Estimated by a model fitted to DFT

ML-hybrid DFT (HSE06) gives the gallium–yttrium complex (Ga(In)–Y(In)) in bixbyite In2O3 an Eb (positive if bound) for Ga(In)[+] + Y(In)[0] -> (Ga(In)-Y(In))[+] of 0.15 eV.
estimated hybrid DFT (HSE06) predicts that the chromium–oxygen complex (Cr(i)–O(i)) in wurtzite GaN [P6_3mc, No. 186] has an Eb (positive if bound) for Cr(i)[2+] + O(i)[0] -> (Cr(i)-O(i))[2+] of 1.04 eV.
estimated hybrid DFT (HSE06) gives interstitial Co next to interstitial Mn in monoclinic ZrO2 [P21/c] an Eb (positive if bound) for neutral pair from neutral constituents of 0.45 eV.
surrogate hybrid DFT (HSE06) gives the carbon–magnesium complex (C(O)–Mg(Ge)) in α-quartz GeO2 an Eb (positive if bound) for C(O)[2+] + Mg(Ge)[-] -> (C(O)-Mg(Ge))[+] of 4.99 eV.
ML-predicted hybrid DFT (HSE06) predicts that the carbon–iron complex (C(O)–Fe(Ga)) in monoclinic Ga2O3 has an Eb (positive if bound) for Fermi energy at mid-gap of 0.4 eV.
ML-hybrid DFT (HSE06) gives the sodium–nitrogen complex (Na(La)–N(i)) in hexagonal La2O3 an Eb (positive if bound) for Na(La)[2-] + N(i)[2+] -> (Na(La)-N(i))[0] of 1.28 eV.
ML-predicted hybrid DFT (HSE06) gives the vacancy–carbon complex (Vac(Ge)–C(i)) in Ge-I an Eb (positive if bound) for neutral pair from neutral constituents of 2.72 eV.
ML-predicted hybrid DFT (HSE06) predicts that the selenium–carbon complex (Se(O)–C(i)) in α-BeO has an Eb (positive if bound) for Se(O)[0] + C(i)[0] -> (Se(O)-C(i))[0] of 0.98 eV.
ML-estimated hybrid DFT (HSE06) predicts that the silicon–silicon complex (Si(Zn)–Si(Zn)) in zinc-blende ZnS [F-43m, No. 216] has an Eb (positive if bound) for Si(Zn)[2+] + Si(Zn)[2+] -> (Si(Zn)-Si(Zn))[4+] of -1.64 eV.
ML-hybrid DFT (HSE06) gives a vacancy of Si next to interstitial Co in diamond cubic Si [Fd-3m] an Eb (positive if bound) for Vac(Si)[2-] + Co(i)[+] -> (Vac(Si)-Co(i))[-] of 2.04 eV.
ML-predicted hybrid DFT (HSE06) gives the strontium–nickel complex (Sr(Hf)–Ni(i)) in HfO2 [Pca2_1, No. 29] an Eb (positive if bound) for Fermi energy at mid-gap of 0.73 eV.
surrogate hybrid DFT (HSE06) gives the lanthanum–nitrogen complex (La(Al)–N(i)) in wurtzite AlN [P6_3mc, No. 186] an Eb (positive if bound) for La(Al)[0] + N(i)[-] -> (La(Al)-N(i))[-] of 0.48 eV.
ML-predicted hybrid DFT (HSE06) predicts that Be on Al's site next to Si on La's site in rhombohedral LaAlO3 [R-3c] has an Eb (positive if bound) for Be(Al)[0] + Si(La)[+] -> (Be(Al)-Si(La))[+] of 0.57 eV.
ML-estimated hybrid DFT (HSE06) gives Cu on Zr's site next to Sr on Hf's site in HfZrO4 [Pc] (an ordered alloy) an Eb (positive if bound) for Cu(Zr)[-] + Sr(Hf)[2-] -> (Cu(Zr)-Sr(Hf))[3-] of 0.46 eV.
ML-predicted hybrid DFT (HSE06) gives the iron–oxygen complex (Fe(i)–O(i)) in 2H-MoS2 [P6_3/mmc, No. 194] an Eb (positive if bound) for Fe(i)[+] + O(i)[0] -> (Fe(i)-O(i))[+] of 0.21 eV.
surrogate hybrid DFT (HSE06) predicts that the sodium–selenium complex (Na(Mg)–Se(O)) in B1 MgO has an Eb (positive if bound) for Na(Mg)[-] + Se(O)[2+] -> (Na(Mg)-Se(O))[+] of 1.32 eV.
ML-predicted hybrid DFT (HSE06) predicts that Y on B's site next to interstitial Ni in h-BN [P63/mmc] has an Eb (positive if bound) for Y(B)[0] + Ni(i)[+] -> (Y(B)-Ni(i))[+] of 1.16 eV.
estimated hybrid DFT (HSE06) gives Y on Ga's site next to interstitial H in zinc-blende GaP [F-43m] an Eb (positive if bound) for Fermi energy at mid-gap of 0.41 eV.
ML-hybrid DFT (HSE06) predicts that the carbon–hydrogen complex (C(i)–H(i)) in quartz (SiO2) [P3_221, No. 154] has an Eb (positive if bound) for Fermi energy at the valence band edge of -1.65 eV.
ML-hybrid DFT (HSE06) predicts that the magnesium–sodium complex (Mg(Ge)–Na(i)) in zinc-blende SiGe [F-43m, No. 216] (an ordered alloy) has an Eb (positive if bound) for Fermi energy at the valence band edge of 0.5 eV.
ML-predicted hybrid DFT (HSE06) gives the silicon–sodium complex (Si(O)–Na(i)) in anatase TiO2 an Eb (positive if bound) for neutral pair from neutral constituents of 0.75 eV.
ML-estimated hybrid DFT (HSE06) gives Be on In's site next to a vacancy of Ga in InGaZnO4 [P2/m] (an ordered alloy) an Eb (positive if bound) for Be(In)[+] + Vac(Ga)[0] -> (Be(In)-Vac(Ga))[+] of 1.05 eV.
ML-predicted hybrid DFT (HSE06) gives the titanium–titanium complex (Ti(In)–Ti(In)) in zinc-blende InP [F-43m, No. 216] an Eb (positive if bound) for Ti(In)[+] + Ti(In)[+] -> (Ti(In)-Ti(In))[2+] of -0.29 eV.
ML-hybrid DFT (HSE06) gives the silver–nitrogen complex (Ag(C)–N(i)) in 4H-SiC [P6_3mc, No. 186] an Eb (positive if bound) for neutral pair from neutral constituents of 1.77 eV.